| formula | space group | case | method | remark | result |
|---|---|---|---|---|---|
| AlSb (aluminium antimonide) | F-43m | bromine interstitial defect (Br_i), growth conditions most conducive to defect formation | ML-r2SCAN+rVV10 with HSE06 band edges | further charges may be stable | defect formation enthalpy with the Fermi energy at midgap 2.83 eV |
| Sn3GeO8 | Immm | Cr on Ge's site | an ML model of the study of a defect (r2SCAN, against HSE06's band edges, with one trapped carrier's self-interaction removed) | further charges may be stable | ΔEf of the defect at midgap under optimal growth conditions for its formation 0.32 eV |
| SrCaAsF | P4/nmm | fluorine-on-arsenic antisite defect (FAs), growth conditions most conducive to defect formation | ML-r2SCAN with HSE06 band edges | further charges may be stable | defect formation enthalpy with the Fermi energy at midgap 1.05 eV |
| MgCN2 (magnesium carbodiimide) | P6_3/mmc | copper interstitial defect (Cu_i), growth conditions most conducive to defect formation | ML-r2SCAN with HSE06 band edges | further charges may be stable | defect formation enthalpy with the Fermi energy at midgap 4.01 eV |
| SiC | P63mc | interstitial Li, in the growth that favours it most | ML-r2SCAN with HSE06 band edges | further charges may be stable | defect formation enthalpy with the Fermi energy at midgap 1.35 eV |
| KCuPu2S4 | Cmcm | sulfur-on-potassium antisite defect (SK), growth conditions most conducive to defect formation | ML-r2SCAN+rVV10 with HSE06 band edges | further charges may be stable | defect formation enthalpy with the Fermi energy at midgap 1.44 eV |
| BaGeO3 (barium metagermanate) | R3c | calcium at the germanium position (CaGe), growth conditions most conducive to defect formation | ML-r2SCAN with HSE06 band edges | further charges may be stable | defect formation enthalpy with the Fermi energy at midgap 2.47 eV |
| Na3Mg2Ag5Br8Cl4 | C2 | magnesium self-interstitial (Mg_i), growth conditions most conducive to defect formation | ML-r2SCAN with HSE06 band edges | further charges may be stable | defect formation enthalpy with the Fermi energy at midgap 2.77 eV |
| GaAl2Sb3 | Cc | antimony-on-gallium antisite defect (SbGa), growth conditions most conducive to defect formation | ML-r2SCAN+rVV10 with HSE06 band edges | further charges may be stable | defect formation enthalpy with the Fermi energy at midgap 1.76 eV |
| Mg2PdO4 | P4_122 | lithium at the magnesium position (LiMg) | an ML model of the study of a defect (r2SCAN+rVV10, against HSE06's band edges, with one trapped carrier's self-interaction removed) | further charges may be stable | ΔEf of the defect at midgap under optimal growth conditions for its formation 0.71 eV |
| CdZn2Se3 | Cc | indium at the cadmium position (InCd) | an ML model of the study of a defect (r2SCAN+rVV10, against HSE06's band edges) | further charges may be stable | ΔEf of the defect at midgap under optimal growth conditions for its formation -0.20 eV |
| Zn4TeS3 | P-43m | tellurium-on-zinc antisite defect (TeZn), growth conditions most conducive to defect formation | ML-r2SCAN+rVV10 with HSE06 band edges | further charges may be stable | defect formation enthalpy with the Fermi energy at midgap 2.52 eV |
| Sr3B2N4 | Pm-3m | Li on Sr's site | an ML model of the study of a defect (r2SCAN, against HSE06's band edges, with one trapped carrier's self-interaction removed) | further charges may be stable | ΔEf of the defect at midgap under optimal growth conditions for its formation 1.73 eV |
| CuCoO2 | R-3m | copper self-interstitial (Cu_i), growth conditions most conducive to defect formation | ML-r2SCAN with HSE06 band edges | further charges may be stable | defect formation enthalpy with the Fermi energy at midgap 3.56 eV |
| Tm2WO6 | P2/c | oxygen vacancy (VO), growth conditions most conducive to defect formation | ML-r2SCAN with HSE06 band edges | further charges may be stable | defect formation enthalpy with the Fermi energy at midgap -0.46 eV |
| La3InO6 | Cmc2_1 | carbon at the oxygen position (CO), growth conditions most conducive to defect formation | ML-r2SCAN with HSE06 band edges | further charges may be stable | defect formation enthalpy with the Fermi energy at midgap 3.70 eV |
| YSc3Se6 | P21/m | Sr on Sc's site, in the growth that favours it most | ML-r2SCAN with HSE06 band edges | further charges may be stable | defect formation enthalpy with the Fermi energy at midgap 0.73 eV |
| Ni2PtS6 | C2/m | carbon at the sulfur position (CS), growth conditions most conducive to defect formation | ML-r2SCAN with HSE06 band edges | further charges may be stable | defect formation enthalpy with the Fermi energy at midgap 4.08 eV |
| Ca2MgCdS4 | P2/m | magnesium vacancy (VMg) | an ML model of the study of a defect (r2SCAN+rVV10, against HSE06's band edges, with one trapped carrier's self-interaction removed) | further charges may be stable | ΔEf of the defect at midgap under optimal growth conditions for its formation 0.55 eV |
| GaPN2 | Pmc2_1 | phosphorus-on-gallium antisite defect (PGa), growth conditions most conducive to defect formation | ML-r2SCAN with HSE06 band edges | further charges may be stable | defect formation enthalpy with the Fermi energy at midgap 1.66 eV |
| ScOCl (scandium oxide chloride) | Pmmn | sulfur at the chlorine position (SCl), growth conditions most conducive to defect formation | ML-r2SCAN+rVV10 with HSE06 band edges | further charges may be stable | defect formation enthalpy with the Fermi energy at midgap 1.33 eV |
| MgHg3Se4 | P-43m | fluorine at the selenium position (FSe), growth conditions most conducive to defect formation | ML-r2SCAN+rVV10 with HSE06 band edges | further charges may be stable | defect formation enthalpy with the Fermi energy at midgap 1.26 eV |
| Ca2SnO4 (dicalcium stannate) | Pbam | nitrogen at the oxygen position (NO), growth conditions most conducive to defect formation | ML-r2SCAN with HSE06 band edges | further charges may be stable | defect formation enthalpy with the Fermi energy at midgap 2.85 eV |
| Cd2TeSe | P-4m2 | indium at the cadmium position (InCd), growth conditions most conducive to defect formation | ML-r2SCAN+rVV10 with HSE06 band edges | further charges may be stable | defect formation enthalpy with the Fermi energy at midgap -0.27 eV |